These calculated values have been blurred a little, so none is exact.

With the approximate HSE06 functional, the ΔE_seg (In0.25Ga0.75N bulk → interface) for the In0.25Ga0.75N/GaN(0001) heterojunction with an interfacial Sb_N defect (2.85×10¹⁴ atoms/cm²) works out to -0.09 eV.
[approximate r²SCAN] The ΔE_seg (AlAs bulk → interface) for magnesium substituted for aluminum or gallium at the interface between AlAs and the GaAs(001) substrate (1.56×10¹⁴ atoms/cm²) is about -0.05 eV.
Our approximate r²SCAN estimate of the ΔE_seg (Si0.75Ge0.25 bulk → interface) for substitutional Pb on Ge or Si sites at the Si/Si0.75Ge0.25(001) heterointerface (0.83×10¹⁴ atoms/cm²) (remark: the alloy is an ordered stand-in) is 0.0 eV.
At the approximate HSE06 level, the ΔE_seg (Al0.25Ga0.75N bulk → interface) for the Al0.25Ga0.75N/GaN(0001) heterojunction with an interfacial C_N defect (2.85×10¹⁴ atoms/cm²) is about -0.31 eV.
The value we adopt for the approximate HSE06 ΔE_seg (In0.5Ga0.5P bulk → interface) of an interfacial Fe impurity occupying the Al, Ga or In site in the In0.5Al0.5P-on-In0.5Ga0.5P(001) heterostructure (1.55×10¹⁴ atoms/cm²) is -0.02 eV.
Approximate r²SCAN puts the ΔE_seg (Si0.25Ge0.75 bulk → interface) for Mg in place of Ge or Si at the interface of Ge on Si0.25Ge0.75(001) (1.59×10¹⁴ per cm²) (remark: the alloy is an ordered stand-in) at about -0.20 eV.
At the approximate HSE06 level, the ΔE_seg (GaN bulk → interface) for F_i at the In0.25Ga0.75N/GaN(0001) heterointerface (2.85×10¹⁴ atoms/cm²) is -0.61 eV.
Approximate HSE06 puts the segregation energy from bulk Ge for In in place of Ge or Si at the interface of Ge on Si(001) (1.69×10¹⁴ per cm²) at about 0.06 eV.
The approximate r²SCAN ΔE_seg (InP bulk → interface) for carbon substituted for arsenic or phosphorus at the interface between In0.5Al0.5As and the InP(001) substrate (0.72×10¹⁴ atoms/cm²) is about -0.31 eV.
